Surrogate-model predictions

film of Th(111) [Fm-3m] on Ho(0001) [P6_3/mmc] by surrogate r²SCAN+rVV10 => work per unit area to separate the interface into two free surfaces 2.58 J m-2